film of CuAu(101) on Ti2N(110); ML-r2SCAN+rVV10 (remark: this method failed a lab check); separation work: 3.18 J m-2
Cu16Mo8O31S (space group P1), temp. 300 K; ML-r2SCAN; κ_L (isotopically pure): 0.81 W/(m·K)
Ca2Nb2VO8 (space group P2_1/c); ML-r2SCAN+U; electron effective mass: 3.1 mₑ
Rb3BAs2 (space group C2/c); ML-r2SCAN+rVV10; electron effective mass: 0.56 mₑ
CdGa2SiP4 (space group I-42m); ML-r2SCAN; formation energy per atom: -0.38 eV per atom
ScOF (space group P-6m2); ML-HSE06; estimated band gap: 5.64 eV
Pr12Si5Se28 (space group P1); ML-r2SCAN+rVV10; K_0: 57 GPa
Be3InBP4 (space group P-43m); ML-r2SCAN+rVV10; K_0: 99 GPa
ScSnB (0001) surface (space group P-3m1); ML-r2SCAN; O adsorption energy (r2SCAN): 0.46 eV
Mo (space group Fm-3m), dilute Mn solute; ML-r2SCAN; enthalpy of solution from the pure element: 0.28 eV
P6_3/mmc TaS2(0001)/P-3m1 CaI2(0001) Schottky contact; ML-r2SCAN+rVV10 with HSE06 band edges (remark: this method failed a lab check); Schottky barrier height for electrons: 3.48 eV
Ru3Ta on amorphous HfO2; ML-r2SCAN (remark: a learned potential made the glass; this method failed a lab check); effective workfunction Φ_eff: 4.17 eV
Ba9Y3Ag2Au6 (space group P3m1); ML-r2SCAN+rVV10; ħω_p: 1.78 eV
monolayer α-In2Se3 (tetrahedral In down) on Ti(11-20); ML-r2SCAN+rVV10 with HSE06 band edges (remark: this method failed a lab check); Schottky barrier height for electrons: 0.40 eV
Cu(100) contact to ML WSe2; ML-r2SCAN+rVV10 with HSE06 band edges (remark: this method failed a lab check); Schottky barrier height for electrons: 0.71 eV
Td-MoTe2 contact to ML SnS2; ML-r2SCAN+rVV10 with HSE06 band edges (remark: this method failed a lab check); Schottky barrier height for electrons: 0.27 eV